Surrogate-model predictions

| formula | symmetry | system | theory | remark | result |
|---|---|---|---|---|---|
| rutile SnO2 | P42/mnm | nearest-neighbour configuration of the Te_O substitutional defect and an interstitial Mn atom | ML-estimated HSE06 | shallow levels aren't counted | transition level above valence band (+6/+5) 0.22 eV |
| bixbyite In2O3 | - | nearest-neighbor pair of N substituting for O and a Be atom occupying an In site | ML-HSE06 | shallow levels aren't counted | +1/-1 ionization level above the VBM 2.4 eV |
| 4H-SiC | P63mc | B_Si-Mg_Si complex | ML-predicted HSE06 | shallow levels aren't counted | transition level above valence band (-1/-2) 1.2 eV |
| wurtzite AlN | P63mc | Ga on N's site next to interstitial Li | ML-HSE06 | shallow levels aren't counted | +5/+4 level relative to the VBM 0.44 eV |
| 2H-WS2 | - | vacancy on the S sublattice and the P_S substitutional defect side by side | estimated HSE06 | shallow levels aren't counted | energy of the -1/-2 transition above the valence band top 1.25 eV |
| β-Ga2O3 | - | C on Ga's site next to interstitial Mn | estimated HSE06 | shallow levels aren't counted | ε(+2/+1) referenced to the valence band edge 3.3 eV |
| tetragonal GeO2 | - | one N atom in place of a host O atom as a nearest neighbour of interstitial C | ML-HSE06 | shallow levels aren't counted | transition level above valence band (+3/+1) 1.81 eV |
| wurtzite ZnO | P63mc | As atom occupying an O site next to Cl at an O site | ML-predicted HSE06 | shallow levels aren't counted | position of the +2/+1 level above the VBM 0.58 eV |
| cubic ZnTe | - | Cl on Te's site next to Se on Te's site | ML-estimated HSE06 | shallow levels aren't counted | thermodynamic charge transition level (+1/-1) from the valence band 1.76 eV |
| monoclinic HfO2 | - | vacancy of O next to interstitial Cu | surrogate HSE06 | shallow levels aren't counted | transition level for -2/-3 relative to the VBM 5.59 eV |
| Hf0.5Zr0.5O2 in hafnia's polar orthorhombic form, with Hf and Zr in alternate (001) planes | - | As on O's site next to Ti on Hf's site | estimated HSE06 | shallow levels aren't counted | transition level above valence band (+7/+5) 1.05 eV |
| bixbyite Sc2O3 | - | P on O's site next to Y on Sc's site | surrogate HSE06 | shallow levels aren't counted | transition level above valence band (+3/+1) 2.42 eV |
| wurtzite GaN | - | Na on Ga's site next to interstitial F | estimated HSE06 | shallow levels aren't counted | thermodynamic -2/-3 level above the valence band 2.14 eV |
| monoclinic ZrO2 | P21/c | In_Zr-Re_Zr complex | ML-predicted HSE06 | shallow levels aren't counted | +1/0 thermodynamic level (from VBM) 3 eV |
| fluorite CaF2 | - | one Mo atom in place of a host Ca atom immediately neighbouring substitutional Na on the Ca site | ML-estimated HSE06 | shallow levels aren't counted | thermodynamic charge transition level (0/-1) from the valence band 6.59 eV |
| InGaZnO4 | P2/m | substitutional Mg on the In site paired with the Te-on-O substitution at nearest-neighbour distance, an ordered alloy | ML-HSE06 | shallow levels aren't counted | +3/+1 level relative to the VBM 0.91 eV |